compound, space group, theory, R(450 nm) [%]
tetragonal RuGa3 intermetallic, I4/mmm, ML-r²SCAN, 46.1
tetragonal RhPt2Ga5 intermetallic, I4/mmm, ML-r²SCAN, 49.2
tetragonal YNiSi (yttrium nickel silicide), P4/nmm, ML-r²SCAN, 38.7
tetragonal VNi6In intermetallic, P4/mmm, ML-r²SCAN, 64.8
trigonal MgNiPd2Si (magnesium nickel palladium silicide), P3m1, ML-r²SCAN, 48.5
tetragonal Mg2CoSnN (magnesium cobalt tin nitride), P4/mmm, ML-r²SCAN, 51.0
monoclinic CaRh3As2 (calcium rhodium arsenide), C2/m, ML-r²SCAN, 50.0
monoclinic MgPd2Cu4 intermetallic, C2/m, ML-r²SCAN, 54.4
monoclinic YbRh2Ge2 (ytterbium rhodium germanide), C2/c, ML-r²SCAN, 45.4
tetragonal Sr2Pt5Cu5 intermetallic, I4/m, ML-r²SCAN, 54.3
tetragonal HfRh5Sb (hafnium rhodium antimonide), P4/mmm, ML-r²SCAN, 56.6
hexagonal Lu2PtSi3 (lutetium platinum silicide), P6/mmm, ML-r²SCAN, 48.1